Crystal; Method; Remark; Result
interface of InxAl1−xN (x = 0.3125) with HgO (substrate: GaN(0001)); ML-HSE06 with spin–orbit coupling; this method failed a lab check; valence band offset E_v(In0.3125Al0.6875N) − E_v(HgO) -0.5 eV
interface of Si1−xGex (x = 0.53125) with MgS (substrate: Si0.25Ge0.75(001)); ML-HSE06 with spin–orbit coupling; this method failed a lab check; valence band offset E_v(Si0.46875Ge0.53125) − E_v(MgS) 2.4 eV
AlN/In0.0625Al0.1875Ga0.75N on GaN(0001); ML-HSE06 with spin–orbit coupling; this method failed a lab check; valence band offset E_v(AlN) − E_v(In0.0625Al0.1875Ga0.75N) -0.5 eV
interface of InAs with Al0.125Ga0.875As0.5625Sb0.4375 (substrate: GaSb(001)); ML-HSE06 with spin–orbit coupling; this method failed a lab check; valence band offset E_v(InAs) − E_v(Al0.125Ga0.875As0.5625Sb0.4375) -0.4 eV
GaP0.8125Sb0.1875/GaAs0.9375P0.0625 on GaAs(001); ML-HSE06 with spin–orbit coupling; this method failed a lab check; valence band offset E_v(GaP0.8125Sb0.1875) − E_v(GaAs0.9375P0.0625) 0.0 eV
interface of In0.5625Al0.4375As0.25Sb0.75 with GaAs (substrate: InP(001)); ML-HSE06 with spin–orbit coupling; this method failed a lab check; valence band offset E_v(In0.5625Al0.4375As0.25Sb0.75) − E_v(GaAs) 0.5 eV
interface of GaAs1−xPx (x = 0.5625) with In0.25Al0.375Ga0.375P (substrate: AlP0.875Sb0.125(110)); ML-HSE06 with spin–orbit coupling; this method failed a lab check; valence band offset E_v(GaAs0.4375P0.5625) − E_v(In0.25Al0.375Ga0.375P) 0.4 eV
interface of InxAl1−xAs (x = 0.0625) with AlxGa1−xAs (x = 0.875) (substrate: In0.4375Ga0.5625As(001)); ML-HSE06 with spin–orbit coupling; this method failed a lab check; valence band offset E_v(In0.0625Al0.9375As) − E_v(Al0.875Ga0.125As) -0.1 eV